Machine-learning estimates, not calculations

[estimated HSE06] polar orthorhombic hafnia (space group Pca21), complex formed by C on the O site and a vanadium interstitial (remark: shallow levels aren't counted): (-2/-3) defect level below the bottom of the conduction band = 0.87 eV
[ML-predicted HSE06] monoclinic ZrO2 (space group P21/c), complex of Mn on the Zr site and substitutional Sb on the Zr sublattice (remark: shallow levels aren't counted): transition level below conduction band (+1/0) = 3.43 eV
[ML-estimated HSE06] rhombohedral LaAlO3 (space group R-3c), Ti substituting for La in the first coordination shell of one B atom in place of a host La atom (remark: shallow levels aren't counted): CBM-referenced depth of ε(-1/-2) = 0.79 eV
[surrogate HSE06] α-Al2O3 (space group R-3c), Zn on Al's site next to interstitial Na (remark: shallow levels aren't counted): 0/-2 transition level relative to the CBM (downward) = 0.27 eV
[surrogate HSE06] Hf0.5Zr0.5O2 in hafnia's polar orthorhombic form, with Hf and Zr in alternate (001) planes, nearest-neighbour pair of Te occupying one O site and the Sr-on-Hf substitution (remark: shallow levels aren't counted): charge transition level (0/-2) below the conduction band minimum = 3.12 eV
[ML-predicted HSE06] zinc-blende SiC, nearest-neighbour configuration of a single O atom replacing C and Sc occupying one C site (remark: shallow levels aren't counted): ε(+2/+1) measured down from the conduction band edge = 1.44 eV